## Mg₂Sn₂As₃P (C2, no. 5), P monovacancy
ML-DD-RSH-CAM results
remark: further charges may be stable
charge-state transition level (0/-) referenced to the VBM: 1.03 eV

## YSc₂HfRh₄ (R-3m, no. 166)
ML-DFT-r2SCAN results
estimated band-gap energy: 0.00 eV

## Zr₂Nb₅Pb (P4/mmm, no. 123)
ML-DFT-r2SCAN results
formation enthalpy: -0.01 eV per atom

## Sr₂Ga₃Pd (Fmmm, no. 69), Ga interstitial migration, path: the easiest
ML-r2SCAN on a learned potential's paths results
migration energy barrier: 0.50 eV